C4H10AlO2PSe2 [Pnma] by ML-r2SCAN + spin-orbit coupling → CB spin splitting 0 meV
C3AsN3F8 [C2/c] by ML-r2SCAN + spin-orbit coupling → CB spin splitting 0 meV
H8C8NO2 [P-1] by ML-r2SCAN + spin-orbit coupling → CB spin splitting 0 meV
C18H14FNO3P [P-1] by ML-r2SCAN + spin-orbit coupling → CB spin splitting 0 meV
C23H29Te4Si [P1] by ML-r2SCAN + spin-orbit coupling → CB spin splitting 1 meV
Li2MgIn2Ge3O11 [P63] by ML-r2SCAN + spin-orbit coupling → CB spin splitting 0 meV
ordered K2CaSn0.5Ge0.5 [R-3m] by ML-r2SCAN + spin-orbit coupling → CB spin splitting 0 meV
Bi2CdFr2Cs2 [R-3m] by ML-r2SCAN + spin-orbit coupling → CB spin splitting 0 meV
Al16H16N2OW [P-1] by ML-r2SCAN + spin-orbit coupling → CB spin splitting 0 meV
ordered FrBr0.25Cl0.75 [Cmmm] by ML-r2SCAN + spin-orbit coupling → CB spin splitting 0 meV
Tl2As4S7 [C2/c] by ML-r2SCAN + spin-orbit coupling → CB spin splitting 0 meV
IrHg3Cl6 [P21/c] by ML-r2SCAN + spin-orbit coupling → CB spin splitting 0 meV
ZrRb2O3 [Cmcm] by ML-r2SCAN + spin-orbit coupling → CB spin splitting 0 meV
ordered Ba0.4Sr0.6Ca2ZnO4 [Cmcm] by ML-r2SCAN + spin-orbit coupling → CB spin splitting 0 meV
Ag2LaRbSb2 [Cc] by ML-r2SCAN + spin-orbit coupling → CB spin splitting 2 meV
Bi2Rh2VY [Pmn21] by ML-r2SCAN + spin-orbit coupling → CB spin splitting 41 meV